# Approximate values from a learned model

compound  theory  remark  work of separation W_sep [J/m²]
Cu (111) grown on P (010)  ML-r2SCAN+rVV10  this method failed a lab check  1.4
Ti3O (0001) grown on SnS2 (0001)  ML-r2SCAN+rVV10  this method failed a lab check  4.2
CaTe (100) grown on La2SiO5 (010)  ML-r2SCAN+rVV10  this method failed a lab check  0.7
R-3m PtCoO2(01-12) on P21/m ZrS3(001)  ML-r2SCAN+rVV10  this method failed a lab check  0.6
TiTc (111) grown on Ca2ZnN2 (001)  ML-r2SCAN+rVV10  this method failed a lab check  2.4
NaF (100) grown on HfSe3 (001)  ML-r2SCAN+rVV10  this method failed a lab check  0.2
YInO3 (11-20) grown on ScPdSb (110)  ML-r2SCAN+rVV10  this method failed a lab check  1.5
P213 RhSi(100) on Fm-3m ScS(100)  ML-r2SCAN+rVV10  this method failed a lab check  1.6
R-3m GeSb2Te4(0001) on Ia-3 Gd2O3(110)  ML-r2SCAN+rVV10  this method failed a lab check  0.4
Pm-3m TbHg(111) on R-3m Pt3Te4(0001)  ML-r2SCAN+rVV10  this method failed a lab check  2.1
HfS3 (001) grown on RhSi (100)  ML-r2SCAN+rVV10  this method failed a lab check  0.7
AlTaO4 (001) grown on Cu (111), fit 2  ML-r2SCAN+rVV10  this method failed a lab check  1.1
P63/mmc InGaO3(0001) on R-3m RbLaSe2(10-14)  ML-r2SCAN+rVV10  this method failed a lab check  0.9
TiB (001) grown on hexagonal MoTe2 (0001)  ML-r2SCAN+rVV10  this method failed a lab check  1.2
P-31c Ti3O(0001) on P-4m2 InGaSb2(100) [zincblende (110)]  ML-r2SCAN+rVV10  this method failed a lab check  2.6
Sn (110) grown on MnO2 (110)  ML-r2SCAN+rVV10  this method failed a lab check  2.0
Si3Ge (112) [diamond structure (110)] grown on MgSe (100)  ML-r2SCAN+rVV10  this method failed a lab check  0.8
1T'-MoTe2 (001) grown on CoSi (111)  ML-r2SCAN+rVV10  this method failed a lab check  1.4
rhombohedral GeTe (11-20) grown on BPO4 (100)  ML-r2SCAN+rVV10  this method failed a lab check  0.2
SrMg2N2 (0001) grown on rhombohedral MoS2 (0001)  ML-r2SCAN+rVV10  this method failed a lab check  0.6
MoSe2 (0001) grown on Nb2O5 (111)  ML-r2SCAN+rVV10  this method failed a lab check  0.3
LiCoO2 (0001) grown on Nb (100)  ML-r2SCAN+rVV10  this method failed a lab check  2.3
Au (100) grown on SrS2 (112), fit 3  ML-r2SCAN+rVV10  this method failed a lab check  1.1
Ba2ZrO4 (001) grown on FeNi (001)  ML-r2SCAN+rVV10  this method failed a lab check  1.3